Properties predicted by machine learning

GeInAl in Pnma by ML-r2SCAN => interband ε2 (1.25 eV) 65
Ba2Ni4Bi3Sb in P-4m2, tetragonal by ML-r2SCAN+rVV10 => states at Fermi level with spin-orbit coupling 0.66 per eV per atom
Mo3Ni3Ir2 in Pmmm, orthorhombic by ML-r2SCAN => reflectance (450 nm) 65.8 %
Ca3Pd6Zn2 in Im-3m, cubic by ML-r2SCAN => elastic constant (C11) 133 GPa
K3O(NO2) in I4cm, tetragonal by ML-HSE06 => electronic polarisability 12.1 Å³ per formula unit
Sc2NiSi in P21/m by ML-r2SCAN => interband ε2 (1 eV) 39.3
Mg5Sc6AlZnRh5 in P63/mcm, hexagonal by ML-r2SCAN => cohesive energy 4.19 eV/atom
Sr2UO5 in Pnma, orthorhombic by ML-r2SCAN => universal anisotropy index 0.242
GdF3 in Cmcm, at 300 K by ML-r2SCAN => lattice thermal diffusivity 1.54 mm²/s
Ca3Y3Al4GaAu in Fm-3, cubic by ML-r2SCAN => absorption of a small sphere in water (400 to 700 nm) 17.6 μm²/μm³
Y3RuGa3Si2 in Pmc21, orthorhombic by ML-r2SCAN => lowest plasmon 15.3 eV
BaZn2Ta2O8 in R-3, rhombohedral by ML-r2SCAN shifted to the HSE06 gap => onset of direct absorption at 1 per μm 6.06 eV
KBi(NO3)Cl3 in P21/c, monoclinic by ML-r2SCAN => elastic constant (C33) 32 GPa
ZnBeS2 in Cm, monoclinic by ML-r2SCAN => vibrational free energy (100 K) 54.4 meV/atom
La3ScN4 in Pmn21, orthorhombic by ML-GW (G0W0 from r2SCAN) => estimated least direct gap with spin-orbit coupling 2.17 eV
barium nickel pyrophosphate in P-1, triclinic by ML-r2SCAN => electronic polarisability 13.4 Å³ per formula unit
Ba2GaGe in Amm2 by ML-r2SCAN => universal anisotropy index 0.56
Fe3V(SO4)6 in R3, rhombohedral by ML-r2SCAN+U => Debye temperature 483 K
glassy Hf0.83Zr0.17OxNy (N/(N+O) = 0.33) by ML-r2SCAN+rVV10 (remark: a learned potential made the glass) => mean bond length 2.131 Å
H18C18N2O9 in C2, monoclinic by ML-r2SCAN shifted to the HSE06 gap => onset of direct absorption at 1 per μm 3.93 eV
Sc4Ga2Bi2AsO6 in P4 by ML-r2SCAN => states at Fermi level 0.104 per eV per atom
Ba3Rh2Sn4 in C2/m, monoclinic by ML-r2SCAN => hydrostatic bulk modulus 42 GPa
CeAgF5 in C2/c by ML-r2SCAN => cohesive energy 4.73 eV/atom
PtHfTeSe6 in P1, triclinic by ML-r2SCAN => electron density of states mass 1.07 m_e
TaCu3Te3PbS3 in P21/c, monoclinic by ML-r2SCAN => volume 26.2 Å³ per atom
Mo2TeBi2Si in P3m1, trigonal by ML-r2SCAN+rVV10 => reflectance (550 nm) 49.9 %
Au5In4Sn in I4/m, tetragonal by ML-r2SCAN => permittivity at 633 nm (ε1) -30.3
Ag3Sn6As in R3m by ML-r2SCAN => elastic constant (C11) 72 GPa
Ti2Co2BiAs in Pm, monoclinic, tin atom occupying an arsenic lattice site by ML-r2SCAN with HSE06 band edges (remark: further charges may be stable) => transition level below conduction band (+1/0) 1.15 eV
Ta2VO7 in Pnma, orthorhombic by ML-r2SCAN+U => vibrational free energy (50 K) 71.7 meV/atom
O7RuRh5Ag2 in I4mm by ML-r2SCAN => size of the spin polarisation at Fermi level 2.2 %
P21/c Pd7Se2(001) on P63/mmc InGaO3(10-10) by ML-r2SCAN+rVV10 with HSE06 band edges (remark: this method failed a lab check) => hole barrier 2.57 eV